Read every value below as a machine-learned estimate of what the stated method would give, not as a calculation or measurement. Some random noise has been added.

For reference, the surrogate HSE06 pair dissociation energy (energy needed to split the neutral pair into isolated neutral defects) for the Ag_i defect and an extra Mo atom between lattice sites side by side in bulk 2H-MoS2 is 0.4 eV.
The entry for the Te4V cluster in Ge after capturing Pd at an interstitial site (remark: all defects neutral) records the surrogate HSE06 binding energy of the added interstitial as 1.26 eV.
Question: For a single Ni interstitial at the interface of Si(110) with an overlayer of Cr3Si (remark: an idealized interface), what is the segregation energy (final minus initial energy as the dopant leaves the semiconductor interior for the best interface site) in surrogate r2SCAN? Answer: about -2.06 eV.
Using surrogate HSE06, we find that the complex binding energy (sum of the two neutral formation energies minus that of the neutral pair) for a complex of the Cu_Si substitutional defect and Sb substituting for C at nearest-neighbour separation in 3C-SiC is 3.65 eV.
According to surrogate HSE06, the defect-pair binding energy (all species neutral, positive for attraction) for a single Ru interstitial with an extra F atom between lattice sites as its nearest neighbour in GaSb (F-43m) equals 1.1 eV.
Based on surrogate HSE06, the pair binding energy (energy of the isolated neutral defects minus that of the neutral pair) for a pair of adjacent defects in BN (F-43m) comprising Na at a site normally held by B and the Zr_B substitutional defect is estimated at 4.3 eV.
The best-site segregation energy (interface minus semiconductor interior) for interstitial Cu at the amorphous Al0.6Ti0.4O1.7/Si(001) interface (remark: an idealized interface; a learned potential made the glass), according to surrogate r2SCAN, is about -0.4 eV.
Note on the Sb_P substitutional defect adjacent to a single Au interstitial in zinc-blende InP: pair stabilization energy (energy saved by combining two neutral defects into a neutral complex) with surrogate HSE06 is 0.4 eV.
Surrogate HSE06 | a vacancy with one Se and two Ga on neighbouring lattice sites in silicon | total binding energy (energy released on assembling the neutral cluster from isolated neutral defects) | 5.3 eV
In the case of the K(110)/LaB6(111) (calcium hexaboride structure) boundary decorated with F at a coverage of 1 ML (remark: this method has passed no lab check, and failed one on pairs that react), the work of adhesion (energy per area to part the interface into relaxed surfaces, leaving the impurity where the energy is lower) from surrogate r2SCAN+rVV10 is 0.72 J/m2.
Next is W(110) in contact with Fe2P-type Pd2Si(10-11) across an interface containing O at an areal density of 8.2 nm^-2 (remark: this method has passed no lab check, and failed one on pairs that react), where surrogate r2SCAN+rVV10 puts the relaxed separation work (lower of the values for leaving the impurity on the film or on the substrate) at 1.58 J/m².
